These calculated values have been blurred a little, so none is exact.

Estimated barrier to long-range migration in three dimensions for vacancy-assisted diffusion of substitutional chromium on copper sites in fcc copper (approximate r2SCAN): 0.83 eV.
[approximate r2SCAN] The migration barrier height along [0 1 0] for interstitial hydrogen diffusion in ordered crystalline IGZO (q = +1) is about 0.1 eV.
At the approximate HSE06 level, the barrier to long-range migration in three dimensions for Li migration by the vacancy mechanism in ZnTe (F-43m, zinc-blende, on Zn's site, paired with a vacancy of Zn, charge -3) (remark: The guest and the vacancy have formal charges of one sign, so they may repel, and be kept together only by the definition) is about 1.63 eV.
According to approximate HSE06, the migration barrier height along [0 1 0] for interstitial zirconium diffusion in β-gallium oxide (q = +4) (remark: In r2SCAN a form with the displaced host atom further from the guest, or the host further rearranged, lies up to 0.2 eV below the lowest compact form) equals about 1.57 eV.
For Nb migration by the vacancy mechanism in Ir (Fm-3m, fcc, on Ir's site, paired with a vacancy of Ir), the approximate r2SCAN barrier to long-range migration in three dimensions is about 2.7 eV.
Note on interstitial hydrogen diffusion in α-quartz germanium dioxide (q = +1): barrier to long-range migration in three dimensions with approximate r2SCAN is about 0.28 eV.
We consider vacancy-assisted diffusion of substitutional arsenic on tellurium sites in zinc-blende ZnTe (q = +1), for which the approximate HSE06 barrier to long-range migration in three dimensions is 1.64 eV.
The approximate HSE06 result for the ΔE$_{m}$ for migration in the (0 0 1) plane of Fe migration by the interstitial mechanism in La2O3 (P-3m1, hexagonal, charge +3, unpaired electrons: 5) (remark: The lowest form's or the saddle's largest moves, in the smaller cell and then in HSE06, add up to over 0.8 Å, so HSE06's value is less sure) is about 1.1 eV.
Question: For vacancy-assisted diffusion of substitutional fluorine on oxygen sites in bixbyite scandium oxide (q = +3) (remark: The guest and the vacancy have formal charges of one sign, so they may repel, and be kept together only by the definition), what is the barrier to long-range migration in three dimensions in approximate r2SCAN? Answer: about 1.40 eV.
Approximate HSE06 puts the barrier to long-range migration in three dimensions for interstitial gold diffusion in tetragonal strontium titanate (q = +3) (remark: r2SCAN's barrier changed by -0.31 eV from the smaller supercell to the larger, so it may not be converged in the cell's size) at about 2.65 eV.
For interstitial potassium diffusion in rutile germanium dioxide (q = +1), the approximate HSE06 migration barrier height along [0 0 1] is about 0.15 eV.
Within approximate HSE06, the migration barrier height along [0 0 1] for interstitial germanium diffusion in rutile titanium dioxide (q = +4) (remark: The test that the top is a first-order saddle didn't settle) comes to about 0.57 eV.
Note on interstitial magnesium diffusion in rutile germanium dioxide (q = +2): migration barrier height along [0 0 1] with approximate HSE06 is 0.14 eV.
The approximate r2SCAN data give the migration barrier height along [0 0 1] for interstitial iron diffusion in orthorhombic disilicon dinitride oxide (q = +2, unpaired electrons: 4) as 0.47 eV.
For the barrier to long-range migration in three dimensions of As migration by the interstitial mechanism in ZnSe (F-43m, zinc-blende, charge -1) (remark: In r2SCAN, at the highest saddle, a mostly filled level lies 0.18 eV above the host's conduction edge, so with that method's gap the defect may not hold this charge there), approximate r2SCAN yields about 0.30 eV.
